These calculated values have been blurred a little, so none is exact

| compound | space group | case | theory | remark | result |
|---|---|---|---|---|---|
| diamond-cubic Ge | Fd-3m | Al occupying one Ge site immediately neighbouring the V_Ge defect | approximate HSE06 | Al_Ge–v_Ge(-2) may not be converged | pair binding energy at total charge -2 0.66 eV |
| wurtzite AlN | P63mc | nearest-neighbour configuration of a vacant Al site and substitutional Zn on the Al site | approximate HSE06 | Zn_Al–v_Al can rearrange into a lower defect; v_Al can rearrange into a lower defect | binding energy (attraction positive) for Zn_Al(-1) + v_Al(0) → Zn_Al–v_Al(-1) -0.01 eV |
| InGaZnO4 | P2/m | W_In substitutional defect with F occupying one O site as its nearest neighbour, an ordered alloy | approximate HSE06 | F_O–W_In(+4) may not be converged; W_In(+3) may not be converged | pair binding energy at total charge +4 -0.99 eV |
| cubic BAs | F-43m | beryllium replacing a boron atom next to a V_B vacancy | approximate HSE06 | - | stabilization energy of the pair in Be_B(-1) + v_B(-1) → Be_B–v_B(-2) 0.06 eV |
| bixbyite In2O3 | - | complex of Ga substituting for In and the O vacancy | approximate HSE06 | - | binding energy (attraction positive) for Ga_In(0) + v_O(+2) → Ga_In–v_O(+2) 0.71 eV |
| hexagonal La2O3 | - | vacancy left by a missing O atom in the first coordination shell of a vacancy left by a missing O atom | approximate HSE06 | a level of v_O(-1) may be missing | charge-conserving binding energy for v_O(-2) + v_O(-1) → v_O–v_O(-3) 0.15 eV |
| zinc-blende GaAs | - | nearest-neighbor pair of carbon at an arsenic site and beryllium substituting for gallium | approximate HSE06 | - | E_B (neutral) -0.4 eV |
| baddeleyite-type HfO2 | - | complex of Sr on the Hf sublattice and the S-on-O substitution at nearest-neighbour separation | approximate HSE06 | - | complex binding energy, S_O(0) + Sr_Hf(-2) → S_O–Sr_Hf(-2) 0.89 eV |
| orthorhombic Si2N2O | - | interstitial H atom adjacent to the V_Si defect | approximate HSE06 | v_Si–H_i(-3) may not be converged; the host may rearrange around v_Si(-2); v_Si can rearrange into a lower defect | charge-conserving binding energy for v_Si(-2) + H_i(-1) → v_Si–H_i(-3) 4.83 eV |
| diamond cubic Si | - | nearest-neighbour configuration of P on the Si sublattice and B on the Si sublattice | approximate HSE06 | - | neutral binding energy 1.61 eV |
| 2H-MoS2 | - | P on S's site next to a vacancy of S | approximate HSE06 | - | defect-pair binding energy for P_S(-1) + v_S(0) + h⁺ → P_S–v_S(0) -0.17 eV |
| Hf0.5Zr0.5O2 in hafnia's polar orthorhombic form, with Hf and Zr in alternate (001) planes | - | C on O's site next to a vacancy of O | approximate HSE06 | - | binding energy of the +3 complex 0.74 eV |
| tetragonal SrTiO3 | - | nearest-neighbour configuration of the Mg-on-Ti substitution and a vacant Sr site | approximate HSE06 | sensitive to the host's soft mode; the perfect host can distort, which the reference lacks; the host may rearrange around Mg_Ti–v_Sr(0); the host may rearrange around Mg_Ti(0); the host may rearrange around v_Sr(0) | binding energy of the 0 complex 0.64 eV |
| ZrSiO4 | I41/amd | N on O's site next to N on O's site | approximate HSE06 | - | neutral-state association energy 1.38 eV |
| 2H-WSe2 | - | V_W defect directly beside a vacancy left by a missing W atom | approximate HSE06 | v_W–v_W(-3) may not be converged | binding energy for v_W(-2) + v_W(-1) → v_W–v_W(-3) 1.64 eV |
| α-Al2O3 | - | Ga on the Al sublattice immediately neighbouring Hf at a site normally held by Al | approximate HSE06 | some electrons of Ga_Al–Hf_Al(-3) may be the host's own; some electrons of Ga_Al(-2) may be the host's own | energy lowering upon pairing, Ga_Al(-2) + Hf_Al(-1) → Ga_Al–Hf_Al(-3) 1.16 eV |
| diamond | - | single C interstitial as a nearest neighbour of one P atom in place of a host C atom | approximate HSE06 | P_C–C_i(0) is lower with its parts further apart | binding energy for all-neutral constituents 3.94 eV |
| rutile TiO2 | P42/mnm | Mg_Ti-H_i pair | approximate HSE06 | sensitive to the host's soft mode | complex binding energy for total charge -1 0.2 eV |
| MgO | Fm-3m | Al at a Mg site next to Ti on the Mg site | approximate HSE06 | - | binding energy (Fermi level at the valence band's top) -0.71 eV |
| beta-Ga2O3 | - | Be_Ga-V_Ga complex | approximate HSE06 | Be_Ga–v_Ga can rearrange into a lower defect; v_Ga can rearrange into a lower defect | binding energy (positive if they attract) (Be_Ga(-1) + v_Ga(-1) → Be_Ga–v_Ga(-2)) -0.18 eV |
| 4H-SiC | P63mc | first-neighbour pair formed by a vacant C site and substitutional F on the C site | approximate HSE06 | - | binding energy of the -1 complex 2.88 eV |
| wurtzite GaN | - | In_Ga-Sn_Ga complex | approximate HSE06 | - | binding energy (positive if they attract) (Fermi level at the valence band's top) 0.34 eV |
| m-ZrO2 | - | Cl_O-Sr_Zr complex | approximate HSE06 | the host may rearrange around Sr_Zr(0) | binding energy, neutral complex from neutral partners 4.07 eV |
| CuAu-I ordered InGaAs2 | P-4m2 | Te occupying one As site immediately neighbouring Si occupying one Ga site, an ordered alloy | approximate HSE06 | - | neutral-state association energy 0.17 eV |